Machine-learning estimates for possibly hypothetical materials

Q: What does ML-r2SCAN and r2SCAN+rVV10 give for monoclinic CsBaBi3S6 (space group C2/c)?
A: The electronic part of the polarisability (α_el) is 55 Å³ per formula unit.

Q: What does ML-r2SCAN+U and HSE06 give for rhombohedral Mn2FeEr3O8 (space group R-3m)?
A: The electronic part of the polarisability (α_el) is 23 Å³ per formula unit.

Task: estimate the ML-r²SCAN result for monoclinic MgP2 (space group P2_1/c).
Answer: electronic part of the polarisability (α_el) 10 Å³ per formula unit

Q: What does ML-HSE give for Bi3YO6 (space group Cmc21)?
A: The electronic part of the polarisability (α_el) is 23 Å³ per formula unit.

Q: What does ML-HSE give for triclinic MnAl2SeS3 (space group P1)?
A: The electronic part of the polarisability (α_el) is 21 Å³ per formula unit.

Task: estimate the ML-HSE result for monoclinic Ta2MnIrSn2 (space group Cm).
Answer: electronic part of the polarisability (α_el) 23 Å³ per formula unit

Task: estimate the ML-HSE result for monoclinic Sr2ZnTh2O8 (space group C2/m).
Answer: electronic part of the polarisability (α_el) 23 Å³ per formula unit

Task: estimate the ML-r2SCAN+U and HSE06 result for MnB4O7 (space group Cmcm).
Answer: electronic part of the polarisability (α_el) 9 Å³ per formula unit

Q: What does ML-r2SCAN and r2SCAN+rVV10 give for rhombohedral K2LiScBr6 (space group R-3)?
A: The electronic part of the polarisability (α_el) is 29 Å³ per formula unit.

Task: estimate the ML-r2SCAN+U and HSE06 result for tetragonal LiAg2AsO4 (space group P-42c).
Answer: electronic part of the polarisability (α_el) 12 Å³ per formula unit

Q: What does ML-HSE give for monoclinic Ca2CoSbO6 (space group C2/m)?
A: The electronic part of the polarisability (α_el) is 15 Å³ per formula unit.

Task: estimate the ML-r2SCAN+U and HSE06 result for orthorhombic Mn(TeO2)2(AsF6)2 (space group Fdd2).
Answer: electronic part of the polarisability (α_el) 23 Å³ per formula unit

Q: What does ML-HSE give for SrC2 (space group I4/mmm)?
A: The electronic part of the polarisability (α_el) is 5.9 Å³ per formula unit.

Task: estimate the ML-HSE result for CoAl2F9 (space group C2/m).
Answer: electronic part of the polarisability (α_el) 10 Å³ per formula unit

Q: What does ML-r²SCAN give for trigonal K6Li9As2P3Se15O5 (space group P3m1)?
A: The electronic part of the polarisability (α_el) is 78 Å³ per formula unit.

Task: estimate the ML-HSE result for cubic ZnMnCo4S8 (space group F-43m).
Answer: electronic part of the polarisability (α_el) 40 Å³ per formula unit

Q: What does ML-HSE give for Be4B6O12Se (space group I-43m)?
A: The electronic part of the polarisability (α_el) is 19 Å³ per formula unit.

Q: What does ML-r2SCAN and HSE06 give for trigonal AgAlCr4Se8 (space group P-31c)?
A: The electronic part of the polarisability (α_el) is 53 Å³ per formula unit.

Q: What does ML-r2SCAN and HSE06 give for triclinic KSrCeSbO6 (space group P-1)?
A: The electronic part of the polarisability (α_el) is 17 Å³ per formula unit.

Task: estimate the ML-HSE result for cubic RaSc2O4 (space group Fd-3m).
Answer: electronic part of the polarisability (α_el) 12 Å³ per formula unit

Q: What does ML-HSE give for orthorhombic trithallium phosphate (space group Cmc2_1)?
A: The electronic part of the polarisability (α_el) is 19 Å³ per formula unit.

Task: estimate the ML-r2SCAN and r2SCAN+rVV10 result for trigonal SbAsSe3 (space group P3_1).
Answer: electronic part of the polarisability (α_el) 27 Å³ per formula unit

Q: What does ML-r2SCAN and r2SCAN+rVV10 give for orthorhombic CsAu2AsS4 (space group I222)?
A: The electronic part of the polarisability (α_el) is 32 Å³ per formula unit.

Q: What does ML-r²SCAN give for triclinic SrSc2(P2O7)2 (space group P-1)?
A: The electronic part of the polarisability (α_el) is 25 Å³ per formula unit.

Q: What does ML-r²SCAN give for Nb3Nd2Te5 (space group I-43m)?
A: The electronic part of the polarisability (α_el) is 54 Å³ per formula unit.

Task: estimate the ML-r2SCAN+U and HSE06 result for triclinic CaLaMnBiO6 (space group P1).
Answer: electronic part of the polarisability (α_el) 19 Å³ per formula unit

Q: What does ML-HSE give for monoclinic KLiPrNbO5 (space group Pm)?
A: The electronic part of the polarisability (α_el) is 13 Å³ per formula unit.

Q: What does ML-r2SCAN and r2SCAN+rVV10 give for SrLaAgSeS2 (space group Cmcm)?
A: The electronic part of the polarisability (α_el) is 23 Å³ per formula unit.

Task: estimate the ML-HSE result for orthorhombic Ca(SO2)2(AsI6)2 (space group Fdd2).
Answer: electronic part of the polarisability (α_el) 85 Å³ per formula unit

Task: estimate the ML-HSE result for cubic CdBrCl (space group F-43m).
Answer: electronic part of the polarisability (α_el) 8 Å³ per formula unit

Q: What does ML-r2SCAN and r2SCAN+rVV10 give for monoclinic Ga2BAsS2 (space group Cc)?
A: The electronic part of the polarisability (α_el) is 19 Å³ per formula unit.

Task: estimate the ML-HSE result for cubic AgBa2ReO6 (space group Fm-3m).
Answer: electronic part of the polarisability (α_el) 20 Å³ per formula unit